compound & functional & remark & threshold voltage shift ΔV$_{th}$ [V] \\
\hline
amorphous SiO$_2$/HfO$_2$ with a mixed-oxide dipole layer (75% Zr, 25% Gd) & ML-r²SCAN & a learned potential made the glass; this method failed a lab check; the HfO2 is largely crystalline & -0.167 \\